# Machine-learning estimates for real and hypothetical materials (not calculations)

[ML-DFT (PBEsol)] Ca2Al4CrCoNi (F-43m): shear modulus = 47.8 GPa
[ML-r2SCAN+U+rVV10] Cs2RbVCl6 (Fm-3m): effective hole mass = 13.0 m₀